Estimated by a model fitted to DFT

β-Ga2O3, Li_Ga-Fe_i complex by estimated HSE06 -> complex binding energy with E_F at the host's own trapped hole's level 0.8 eV
α-Al2O3, single K interstitial adjacent to Fe occupying one Al site by ML-predicted HSE06 -> complex binding energy with E_F at the valence band's top -0.68 eV
quartz (SiO2) (space group P3221), nearest-neighbour configuration of the Cd-on-Si substitution and a single Cu interstitial by estimated HSE06 -> complex binding energy for total charge 0 2.52 eV
2H-MoS2, complex of substitutional Sc on the Mo sublattice and Sn replacing a Mo atom by surrogate HSE06 -> binding energy in the neutral charge state 0.12 eV